A fitted model's guesses for materials that may not exist

With ML-r²SCAN+rVV10, we obtain for amorphous Al0.41Hf0.24Sr0.23Zr0.12O1.1N0.31 (remark: a learned potential made the glass) an E-modulus of 112 GPa.
With ML-r²SCAN+rVV10 with HSE06 band edges, we obtain for Se on Hg's site in MgHg3Se4 (space group P-43m) (remark: further charges may be stable) a trap level E_t − E_v (+1/0) of 0.36 eV.
Calculations on amorphous Zn35Ga30In29W6 oxide with ML-r²SCAN+rVV10 (remark: a learned potential made the glass) yield an E-modulus of 98 GPa.
With ML-r2SCAN meta-GGA, we obtain for NbGa3 on GaSb(110) an interface energy E_int of 1.13 J m-2.
Calculations on amorphous (Nb2O5)0.274(HfO2)0.382(SiO2)0.344 with ML-r²SCAN+rVV10 (remark: a learned potential made the glass) yield a formation energy E_f of -3.11 eV atom⁻¹.
Calculations on a (001)-oriented B2 Ba2 Cu1 O6 surface (space group P2_1/c) (from the bulk band edges) with ML-r2SCAN meta-GGA yield an E_vac − E_VBM of 4.26 eV.
With an ML model of a dielectric-dependent hybrid with spin–orbit coupling, we obtain for β-Al1.5In0.25Ga0.25O3/β-Al1.25Ga0.75O3 on β-Al0.75Ga1.25O3(010) (remark: this method failed a lab check) a valence band step from β-Al1.25Ga0.75O3 to β-Al1.5In0.25Ga0.25O3 of -0.13 eV.
Calculations on the (110) surface of Ba2LaAlSe5 (space group Cmc21) with ML-r²SCAN+rVV10 yield a γ_surf of 0.61 J m-2.
Calculations on F on the H site (F_{H}) in F4 H3 Li1 (space group R-3c) with ML-HSE06 hybrid DFT (remark: further charges may be stable) yield a trap level E_t − E_v (+1/0) of 2.12 eV.
Calculations on BaLa12Th16Bi6Te (space group P4mm) with ML-r²SCAN, quasi-harmonic to first order yield a mean linear thermal expansion coefficient at 300 K from r2SCAN of 10.6 10⁻⁶/K.
Calculations on a (10-13)-oriented Au1 Ba1 P1 surface (space group P6_3/mmc) with ML-r²SCAN+rVV10 yield a γ_surf of 0.87 J m-2.
With ML-r2SCAN meta-GGA, we obtain for Cd1 Cu1 K1 Te2 (space group P-1) a B_0 of 21.6 GPa.